{"compound": "TbNb12B6", "space_group": "R-3m", "method": "ML-r²SCAN", "plasma frequency [eV]": 3.0}
{"compound": "Hf4CoIr3", "space_group": "I4/mmm", "method": "ML-r²SCAN", "plasma frequency [eV]": 4.0}
{"compound": "Pt3Sn", "space_group": "P6_3/mmc, hexagonal", "method": "ML-r²SCAN", "plasma frequency [eV]": 2.8}
{"compound": "Zr5AlSb3", "space_group": "P6_3/mcm, hexagonal", "method": "ML-r²SCAN", "plasma frequency [eV]": 2.3}
{"compound": "Zr2TiInGaS6", "space_group": "Cmmm, orthorhombic", "method": "ML-r²SCAN", "plasma frequency [eV]": 1.4}
{"compound": "La3Be2Al12Ag4Pd3", "space_group": "R-3m, rhombohedral", "method": "ML-r²SCAN", "plasma frequency [eV]": 3.7}
{"compound": "Ba6Sr6Ca7La5Te24", "space_group": "Pmm2", "method": "ML-r2SCAN+rVV10", "plasma frequency [eV]": 1.5}
{"compound": "CaLa3Al8", "space_group": "P3m1, trigonal", "method": "ML-r²SCAN", "plasma frequency [eV]": 3.2}
{"compound": "HfReO", "space_group": "P-62m, hexagonal", "method": "ML-r²SCAN", "plasma frequency [eV]": 3.3}
{"compound": "ordered TaW0.25Mo0.75", "space_group": "Pmmm, orthorhombic", "method": "ML-r²SCAN", "plasma frequency [eV]": 7.3}
{"compound": "LiCaB3As", "space_group": "I4/mmm", "method": "ML-r2SCAN+rVV10", "plasma frequency [eV]": 3.3}
{"compound": "La12Nd6Zn9Ru7", "space_group": "P-3m1", "method": "ML-r²SCAN", "plasma frequency [eV]": 2.0}